Surrogate-model predictions

Compound, Space group, Case, Theory, Result
monoclinic HfO₂, "P2₁/c, monoclinic", nearest-neighbor Liᵢ–Na_Hf pair, ML-DFT-HSE06, "E_bind (E_F at the CBM, positive if bound) 0.93 eV"
wurtzite GaN, P63mc, W on Ga's site next to interstitial Cr, estimated DFT-HSE06, "E_bind (E_F at midgap, positive if bound) -0.03 eV"
hexagonal La2O3, P-3m1, B on La's site next to Se on O's site, ML-predicted DFT-HSE06, "E_bind (E_F at midgap, positive if bound) 1.51 eV"
4H-SiC, "P6₃mc, hexagonal", nearest-neighbor Au_C–As_Si pair, surrogate DFT-HSE06, "E_bind (E_F at midgap, positive if bound) 1.35 eV"
ordered Hf₀.₅Zr₀.₅O₂, "Pc, monoclinic", "nearest-neighbor Ta_Hf–As_O pair, ordered alloy phase", surrogate DFT-HSE06, "E_bind (As_O••••• + Ta_Hf• → (As_O-Ta_Hf)••••••, positive if bound) -0.37 eV"
fluorite CeO₂, -, nearest-neighbor Vac_O–Al_Ce pair, ML-predicted DFT-HSE06, "E_bind (Al_Ce′ + Vac_O• → (Al_Ce-Vac_O)×, positive if bound) 0.74 eV"
beta-Si3N4, P63/m, S on N's site next to interstitial H, estimated DFT-HSE06, "E_bind (E_F at the CBM, positive if bound) -0.27 eV"
w-AlN, -, nearest-neighbor Na_Al–Hf_Al pair, ML-estimated DFT-HSE06, "E_bind (neutral defects, positive if bound) 4.57 eV"
diamond-cubic Ge, "Fd3̄m, cubic", interstitial vanadium next to interstitial Na, ML-predicted DFT-HSE06, "E_bind (Naᵢ• + vanadiumᵢ• → (Naᵢ-vanadiumᵢ)••, positive if bound) 0.04 eV"
β-Ga₂O₃, "C2/m, monoclinic", nearest-neighbor Cuᵢ–Mg_Ga pair, ML-predicted DFT-HSE06, "E_bind (neutral defects, positive if bound) 4.06 eV"
CuAu-type In₀.₅Ga₀.₅As, -, "nearest-neighbor Mg_In–Fe_In pair, ordered alloy phase", ML-estimated DFT-HSE06, "E_bind (neutral defects, positive if bound) 0.14 eV"
zinc-blende ZnS, F-43m, Hf on Zn's site next to Si on S's site, estimated DFT-HSE06, "E_bind (Hf_Zn•• + Si_S′′ → (Hf_Zn-Si_S)×, positive if bound) 2.4 eV"
low quartz (SiO₂), -, nearest-neighbor Hᵢ–Ga_Si pair, ML-DFT-HSE06, "E_bind (Ga_Si× + Hᵢ• → (Ga_Si-Hᵢ)•, positive if bound) 0.66 eV"
alpha-quartz GeO₂, -, nearest-neighbor Feᵢ–N_O pair, estimated DFT-HSE06, "E_bind (E_F at midgap, positive if bound) 1.64 eV"
2H-WSe₂, -, nearest-neighbor Nb_W–Mo_W pair, ML-predicted DFT-HSE06, "E_bind (Mo_W× + Nb_W′ → (Mo_W-Nb_W)′, positive if bound) -0.17 eV"
C, "Fd3̄m, cubic", nearest-neighbor Feᵢ–N_C pair, ML-DFT-HSE06, "E_bind (E_F at the VBM, positive if bound) -1 eV"
zinc blende GaAs, "F4̄3m, cubic", nearest-neighbor Beᵢ–Li_Ga pair, surrogate DFT-HSE06, "E_bind (E_F at the VBM, positive if bound) 1.68 eV"
zinc blende ZnTe, -, nearest-neighbor Naᵢ–F_Te pair, surrogate DFT-HSE06, "E_bind (F_Te′ + Naᵢ• → (F_Te-Naᵢ)×, positive if bound) 0.78 eV"
sinoite (Si₂N₂O), -, nearest-neighbor In_Si–Be_Si pair, surrogate DFT-HSE06, "E_bind (E_F at midgap, positive if bound) -1.35 eV"
cubic CdTe, -, nearest-neighbor N_Te–La_Cd pair, ML-predicted DFT-HSE06, "E_bind (neutral defects, positive if bound) 2.24 eV"
cubic Y₂O₃, -, nearest-neighbor Sc_Y–As_Y pair, ML-DFT-HSE06, "E_bind (E_F at the CBM, positive if bound) 0.06 eV"
wurtzite ZnO, "P6₃mc, hexagonal", nearest-neighbor Re_Zn–Na_Zn pair, ML-predicted DFT-HSE06, "E_bind (Na_Zn′ + Re_Zn••• → (Na_Zn-Re_Zn)••, positive if bound) 1.39 eV"
2H-MoS2, P63/mmc, Ag on Mo's site next to Sn on Mo's site, surrogate DFT-HSE06, "E_bind (Ag_Mo′ + Sn_Mo′′ → (Ag_Mo-Sn_Mo)′′′, positive if bound) -0.24 eV"
zinc blende InP, -, nearest-neighbor Fᵢ–S_P pair, surrogate DFT-HSE06, "E_bind (E_F at the VBM, positive if bound) -0.17 eV"